ML estimates for real and hypothetical materials

We ran ML-DFT-r2SCAN on triclinic Mn$_{4}$N$_{4}$Ti [P$\bar{1}$, No. 2] and found that its mean lattice thermal conductivity with one isotope of each element at 300 K by the Boltzmann equation in r2SCAN is 11.1 W/(m K).
We ran ML-DFT-r2SCAN on trigonal IrNa$_{3}$O$_{6}$Sc$_{2}$ [P31m, No. 157] (at a temperature of 300 K) and found that its isotopically pure lattice thermal conductivity is 8.4 W/(m K).
When NaLa2TlTe2Se2 [I-42d] is calculated with ML-r2SCAN+rVV10, the mean lattice thermal conductivity with one isotope of each element at 300 K by the Boltzmann equation in r2SCAN is 0.90 W/(m K).
When orthorhombic GeK$_{4}$P$_{8}$SnZn$_{6}$ [Fddd, No. 70] is calculated with ML-r2SCAN+rVV10, the mean lattice thermal conductivity with one isotope of each element at 300 K by the Boltzmann equation in r2SCAN is 1.35 W/(m K).